formula & symmetry & theory & remark & predicted energy gap [eV] \\
\hline
LiCoO2 & Pna21 & ML-DFT-HSE06 & - & 2.99 \\
Cr$_{2}$Te$_{3}$Rh$_{2}$S$_{3}$ & I$\bar{4}$2m & ML-DFT-HSE06 & - & 0.00 \\
InAlSiO$_{5}$ & I$\bar{4}$ & ML-DD-RSH-CAM & - & 6.79 \\
CaCo2O4 & P21/m & ML-DFT-HSE06 & - & 3.75 \\
Te14H12CdN4O5Ti2 & C2/c & ML-DFT-HSE06 & - & 1.01 \\
Mg$_{6}$Si$_{2}$NH & P2$_{1}$/c & ML-DFT-HSE06 & - & 1.10 \\
AlZn$_{4}$AgIr$_{2}$Au$_{2}$ & Pm & ML-DFT-HSE06 & - & 0.00 \\
Ge$_{8}$H$_{26}$O$_{4}$Mo$_{2}$ & P$\bar{1}$ & ML-DFT-HSE06 & - & 2.90 \\
RbV$_{3}$O$_{8}$ & P2$_{1}$2$_{1}$2 & ML-DFT-HSE06 & - & 3.38 \\
C$_{3}$H$_{9}$Br$_{3}$ZnN$_{2}$O$_{2}$ & Pca2$_{1}$ & ML-DFT-HSE06 & - & 5.33 \\
Tl3ThBr7 & Cm & ML-DFT-HSE06 & - & 4.09 \\
Cu$_{15}$MnO$_{4}$F$_{24}$ & Cm & ML-PBE0 & - & 3.12 \\
Nd$_{3}$Nb$_{5}$Sb$_{7}$ & P$\bar{6}$m2 & ML-HSE06 with spin-orbit coupling & 4f levels left out & 0.00 \\
CaLa2O4 & P-1 & ML-DFT-HSE06 & - & 4.84 \\
CsRbVCuPO$_{7}$ & P$\bar{1}$ & ML-DFT-HSE06 & - & 3.96 \\
Ra$_{3}$Hg$_{2}$BiTeI$_{5}$ & Pbcn & ML-DFT-HSE06 & - & 1.71 \\